Rough figures, taken from calculations and perturbed at random.

Estimated association energy for As$_{\mathrm{Si}}^{-}$ + C$_{\mathrm{Si}}^{0}$ -> (As$_{\mathrm{Si}}$-C$_{\mathrm{Si}}$)$^{-}$ (energy cost of separating the pair) for Si-site As next to Si-site C (AsSi–CSi) in α-quartz SiO$_2$ (remark: the host may rearrange around As_Si–C_Si(-1)) (approximate PBE0): 1.6 eV.
For a system consisting of Ga-site Ge next to an O interstitial (Ge$_{\mathrm{Ga}}$–O$_{\mathrm{i}}$) in β-Ga$_2$O$_3$, the approximate DFT (r2SCAN) association energy for Ge$_{\mathrm{Ga}}^{+}$ + O$_{\mathrm{i}}^{2-}$ -> (Ge$_{\mathrm{Ga}}$-O$_{\mathrm{i}}$)$^{-}$ (energy cost of separating the pair) is 1.22 eV.
If you need the association energy for Fermi energy at mid-gap (energy cost of separating the pair) for Y-site Hf next to Y-site Hf (HfY–HfY) in cubic Y$_2$O$_3$, approximate hybrid DFT (HSE06) gives -0.77 eV.
Estimated association energy for Fermi energy at mid-gap (energy cost of separating the pair) for O-site F next to an O vacancy (FO–VO) in alpha-quartz SiO$_2$ (approximate hybrid DFT (HSE06)): about 0.1 eV.
Using approximate hybrid DFT (HSE06), we find that the association energy for Fermi energy at mid-gap (energy cost of separating the pair) for F-site O next to the H interstitial (O$_{\mathrm{F}}$–H$_{\mathrm{i}}$) in fluorite CaF$_2$ is about 2.40 eV.
This section concerns Si-site P next to the H interstitial (P$_{\mathrm{Si}}$–H$_{\mathrm{i}}$) in zircon (ZrSiO$_4$), whose association energy for P$_{\mathrm{Si}}^{-}$ + H$_{\mathrm{i}}^{-}$ -> (P$_{\mathrm{Si}}$-H$_{\mathrm{i}}$)$^{2-}$ (energy cost of separating the pair) in approximate hybrid DFT (HSE06) is about -0.01 eV.
